Estimated by a model fitted to DFT

With ML-estimated HSE06, we obtain for a defect pair of carbon on the oxygen site and phosphorus on the tin site in tetragonal tin monoxide a binding energy E_b (energy cost of separating the pair) for (C_O–P_Sn)⁵⁺ from C_O⁴⁺ + P_Sn⁺ of 1.65 eV. Calculations on a defect pair of molybdenum on the indium site and the oxygen vacancy in c-indium oxide with surrogate HSE06 (remark: shallow levels aren't counted) yield a (2+/+) CTL below the CBM of 0.44 eV. With estimated HSE06, we obtain for B on Ga's site next to interstitial N in zinc-blende GaAs (F-43m) a binding energy E_b (energy cost of separating the pair) for (B_Ga–N_i)⁰ from B_Ga⁰ + N_i⁰ of 0.66 eV. With estimated HSE06, we obtain for a defect pair of beryllium on the cerium site and phosphorus on the oxygen site in ceria (CeO2) (Fm-3m, No. 225) (remark: shallow levels aren't counted) a (7+/5+) CTL above the VBM of 0.46 eV. Calculations on a defect pair of a nitrogen self-interstitial and interstitial sodium in wurtzite aluminum nitride (P6_3mc, No. 186) with ML-estimated HSE06 yield a binding energy E_b (energy cost of separating the pair) for Fermi energy at the conduction band edge of 2.32 eV. Calculations on a defect pair of aluminum on the silicon site and gallium on the silicon site in β-silicon nitride with ML-estimated HSE06 (remark: shallow levels aren't counted) yield a (-/2-) CTL above the VBM of 1.53 eV. Calculations on a defect pair of silicon on the hafnium site and interstitial nickel in polar orthorhombic hafnium oxide (Pca2_1, No. 29) with ML-predicted HSE06 (remark: shallow levels aren't counted) yield a (3-/4-) CTL above the VBM of 5.66 eV. Calculations on nitrogen hopping between interstitial positions in zinc blende boron arsenide (triply positive) with estimated HSE06 yield a migration barrier of 1.58 eV. With ML-estimated HSE06, we obtain for a defect pair of yttrium on the germanium site and interstitial copper in α-quartz germanium dioxide (P3_121, No. 152) (remark: shallow levels aren't counted) a (0/2-) CTL above the VBM of 5.19 eV. With ML-predicted HSE06, we obtain for a defect pair of zirconium on the yttrium site and interstitial manganese in cubic yttrium oxide a binding energy E_b (energy cost of separating the pair) for (Zr_Y–Mn_i)⁺ from Zr_Y⁺ + Mn_i⁰ of 0.27 eV. Calculations on a defect pair of indium on the gallium site and the nitrogen vacancy in wurtzite gallium nitride (P6_3mc, No. 186) with surrogate HSE06 (remark: shallow levels aren't counted) yield a (0/-) CTL above the VBM of 3.19 eV. Calculations on a vacancy of Ga next to a vacancy of In in InGaZnO4 (P2/m) (an ordered alloy) with ML-estimated HSE06 yield a binding energy E_b (energy cost of separating the pair) for neutral defects of 1.03 eV. With surrogate HSE06, we obtain for Ni on Si's site next to interstitial O in Si2N2O (Cmc21) (remark: shallow levels aren't counted) a (2-/4-) CTL above the VBM of 3.97 eV. Calculations on a defect pair of a substitutional bismuth impurity and a substitutional fluorine impurity in alpha-germanium with surrogate HSE06 yield a binding energy E_b (energy cost of separating the pair) for (Bi_Ge–F_Ge)⁰ from Bi_Ge⁺ + F_Ge⁻ of 1.48 eV. Calculations on cobalt hopping between interstitial positions in rhombohedral lithium tantalate (triply positive) with estimated r2SCAN yield a migration barrier of 2.48 eV. With ML-predicted HSE06, we obtain for a defect pair of a substitutional silver impurity and a substitutional arsenic impurity in c-silicon a binding energy E_b (energy cost of separating the pair) for neutral defects of 1.42 eV. With ML-predicted HSE06, we obtain for a defect pair of a substitutional arsenic impurity and a substitutional gold impurity in cubic diamond (carbon) a binding energy E_b (energy cost of separating the pair) for (As_C–Au_C)⁰ from As_C⁺ + Au_C⁻ of 2.85 eV. Calculations on nitrogen hopping between interstitial positions in zinc blende ZnTe (triply negative) with ML-predicted r2SCAN yield a migration barrier of 1.44 eV. With ML-predicted HSE06, we obtain for a defect pair of gallium on the oxygen site and lanthanum on the beryllium site in wurtzite beryllium oxide a binding energy E_b (energy cost of separating the pair) for (Ga_O–La_Be)⁺ from Ga_O⁰ + La_Be⁺ of 1.87 eV. Calculations on Al on La's site next to interstitial Co in hexagonal La2O3 (P-3m1) with ML-estimated HSE06 (remark: shallow levels aren't counted) yield a (0/-) CTL above the VBM of 4.61 eV. Calculations on a defect pair of titanium on the zirconium site and interstitial cobalt in baddeleyite (zirconia) with surrogate HSE06 (remark: shallow levels aren't counted) yield a (2+/+) CTL above the VBM of 2.67 eV. With ML-HSE06, we obtain for a defect pair of interstitial nickel and interstitial nickel in 4H-silicon carbide a binding energy E_b (energy cost of separating the pair) for (Ni_i–Ni_i)²⁺ from Ni_i⁺ + Ni_i⁺ of -0.01 eV. With ML-predicted HSE06, we obtain for a defect pair of gallium on the hafnium site and sodium on the hafnium site in HfZrO4 (HZO) (Pc, No. 7) (ordered alloy structure) a binding energy E_b (energy cost of separating the pair) for (Ga_Hf–Na_Hf)²⁻ from Ga_Hf⁻ + Na_Hf⁻ of 0.69 eV. With ML-estimated HSE06, we obtain for a defect pair of nitrogen on the oxygen site and zinc on the silicon site in zircon-type ZrSiO4 (remark: shallow levels aren't counted) a (4+/3+) CTL above the VBM of 0.99 eV.